Estimates for ideal, clean interfaces

At the ML-predicted r2SCAN+rVV10 level, tetragonal V$_3$S(110) deposited on tetragonal ZnF$_2$(100) (remark: this method failed a lab check: work of separation) shows a W$_{sep}$ of 1.38 J/m2.